Q: What does ML-r²SCAN give for Mg5InGaSn4 [P1]?
A: The elastic constant C44 is 15.2 GPa.